# Neural-network predictions for possibly hypothetical materials (not first-principles results)

At the ML-r²SCAN level, the (20-1) surface of Zn3In2Se6 in C2 shows an E_surf of 0.46 J/m2.
At the ML-r2SCAN+U+rVV10 level, Cs2 F12 Mo3 Tl1 in No. 11 shows a mh* of 5.9 m_0.
At the ML-r²SCAN level, an isolated Si solute atom in Al (aluminium) in No. 194 shows a solution energy relative to the elemental solute of 0.67 eV.
According to ML-r2SCAN with HSE06's shift, non-crystalline GeSiSe (atomic ratio Ge:Si:Se = 30:42:28) (remark: a learned potential made the glass; this method failed a lab check) has an estimated optical gap E_opt from Tauc extrapolation of 1.07 eV.
According to ML-r²SCAN, a neutral copper vacancy defect (VCu) in Ba1 Cu1 O3 in No. 12 (in the copper-rich limit) has a formation energy E_f of 2.66 eV.
According to ML-r2SCAN+rVV10, single-layer GaS contacted by Pd(100) has a Wad (unrelaxed) of 1.33 J/m2.
According to ML-r2SCAN+rVV10, CaIn4Se7 in Pmn21 has a mh* of 1.56 m_0.
According to ML-r²SCAN, O13 Ra1 Zr6 in No. 2 has an εs of 20.4.